* BaTa2O6 (P4/mmm, no. 123): ML-r2SCAN+U incompressibility 201 GPa
* Ca3Y3Al3ZnPt2 (P-4m2, no. 115): ML-r2SCAN incompressibility 63 GPa
* Ag2Be13Te14 (P3m1, no. 156): ML-r2SCAN+rVV10 incompressibility 62 GPa
* HfZr2Sb (Cmcm, no. 63): ML-r2SCAN incompressibility 112 GPa
* HfZr3Be5Rh6 (Fm-3m, no. 225): ML-PBEsol incompressibility 180 GPa
* Yb6Ni2Ca (Immm, no. 71): ML-r2SCAN incompressibility 31.6 GPa
* CeGdSc10Sb6Se4 (Pm, no. 6): ML-r2SCAN+rVV10 incompressibility 76 GPa
* Ca2Pd2Zn (Immm, no. 71): ML-r2SCAN incompressibility 68 GPa